# Output of a DFT surrogate for real and hypothetical materials (not calculations)

compound; symmetry; case; functional; remark; result
amorphous SiO2/HfO2 with a mixed-oxide dipole layer (75% Sr, 25% Dy); -; -; ML-DFT-r2SCAN; "a learned potential made the glass; this method failed a lab check; the HfO2 is largely crystalline"; V_t shift -1.004 V
tetragonal magnesium mercury tin phosphide (MgHgSn2P4); I-42m; (100)-oriented surface; ML-r2SCAN+rVV10; -; ionization potential (IP) 5.37 eV
monoclinic HfTiRh2Bi2 intermetallic; Pm; -; ML-DFT-r2SCAN; -; electron effective mass 0.97 m₀
tetragonal Ga4AsTe3; I4/mmm; neutral vacancy on the Ga sublattice (V_{Ga}), μ_Ga at the Ga-rich limit; ML-r2SCAN+rVV10; -; formation enthalpy -0.14 eV
triclinic potassium copper zirconium fluoride (KCuZr2F11); P-1; (001)-oriented surface, from the bulk band edges; ML-DFT-r2SCAN; -; ionization potential (IP) 7.38 eV
monoclinic scandium gallium nitride (ScGa3N4); Cm; interstitial H (H_{i}); an ML model of the study of a defect (r2SCAN, against HSE06's band edges); further charges may be stable; defect formation energy for a midgap Fermi level, minimized over the allowed atomic chemical potentials 0.85 eV
β-Ag2MoO4(110) surface; -; -; ML-r2SCAN+U+rVV10; -; ionization potential (IP) 6.22 eV
tetragonal InCsOS; P4/nmm; -; ML-DFT-r2SCAN; -; ΔH_f -1.40 eV atom⁻¹
V4As3 on β-Ga2O3(100); -; -; ML-r2SCAN with HSE06 band edges; this method failed a lab check; n-type Schottky barrier height 0.64 eV
La3Cu2Al9; Immm; -; ML-DFT-r2SCAN; -; B_0 77 GPa
trigonal Mo3AsS12(10-10) surface; P-31m; -; ML-RPBE; -; adsorption energy of atomic nitrogen at the GGA-RPBE level 1.51 eV
orthorhombic CsAsS3(001) surface; Immm; from the bulk band edges; ML-DFT-HSE06; -; ionization potential (IP) 5.61 eV